Machine-learning estimates, not calculations

| formula | symmetry | case | method | result |
|---|---|---|---|---|
| m-zirconia | - | Ba dopant on a Zr site paired with vanadium at an interstitial site | ML-predicted HSE06 | E_bind (positive means attraction) for (Ba_Zr-vanadiumᵢ) (q = -3) from Ba_Zr (q = -2) + vanadiumᵢ (q = -1) 0.09 eV |
| β-Ga2O3 | - | substitutional calcium on the gallium sublattice paired with a manganese interstitial | ML-HSE06 | binding energy in the neutral charge state 3.45 eV |
| α-quartz SiO2 | - | Ba_Si-K_i pair | surrogate HSE06 | stabilization energy of the pair in Ba_Si(-2) + K_i(+1) → Ba_Si–K_i(-1) 2.76 eV |
| beta-Si3N4 | P63/m | Ca on Si's site next to Fe on Si's site | surrogate HSE06 | stabilization energy of the pair in Ca_Si(-2) + Fe_Si(-2) → Ca_Si–Fe_Si(-4) -1.8 eV |
| wurtzite AlN | P63mc | Sc on Al's site next to interstitial vanadium (V, which isn't a vacancy) | ML-hybrid DFT (HSE06) | E_bind (positive means attraction) for (Sc_Al–vanadium_i)⁺¹ from Sc_Al⁰ + vanadium_i⁺¹ 0.44 eV |
| CuAu-type GaInAs$_{2}$ | - | defect pair of a Te atom occupying an As lattice site and vanadium at an interstitial site, ordered alloy phase | ML-estimated HSE | pair binding energy (($\mathrm{Te_{As}}$–$\mathrm{vanadium_{i}}$)$^{0}$ formed from $\mathrm{Te_{As}}^{+1}$ + $\mathrm{vanadium_{i}}^{+1}$ + 2 e⁻, > 0 is attractive) -0.1 eV |
| 2H-WS2 | P63/mmc | Zn_W substitution beside Ti on the W site | surrogate HSE06 | energy lowering upon pairing, Ti_W(-1) + Zn_W(-2) → Ti_W–Zn_W(-3) -0.63 eV |
| bixbyite In2O3 | - | Fe_In substitutional defect and the S-on-O substitution on neighbouring sites | ML-predicted HSE06 | defect-pair binding energy for Fe_In(+1) + S_O(+4) → Fe_In–S_O(+5) 1.69 eV |
| tetragonal SrTiO3 | I4/mcm | Ca atom occupying a Sr site paired with P substituting for Ti | ML-estimated HSE06 | binding energy (positive if they attract) (Ca_Sr(0) + P_Ti(-1) → Ca_Sr–P_Ti(-1)) -0.1 eV |
| ZrSiO4 | I41/amd | vacant O site beside As substituting for Zr | ML-predicted HSE06 | binding energy (positive if they attract) (As_Zr(+1) + v_O(0) → As_Zr–v_O(+1)) 1.97 eV |
| hexagonal La2O3 | P-3m1 | C occupying one O site paired with an extra F atom between lattice sites at nearest-neighbour distance | ML-estimated HSE06 | binding energy (positive if they attract) (C_O(+2) + F_i(-1) → C_O–F_i(+1)) 1.43 eV |
| Hf0.5Zr0.5O2 in hafnia's polar orthorhombic form, with Hf and Zr in alternate (001) planes | - | Fe in place of one Zr atom next to a W atom occupying a Hf site | estimated HSE06 | binding energy (positive if they attract) (Fermi level at the conduction band's bottom) -1.06 eV |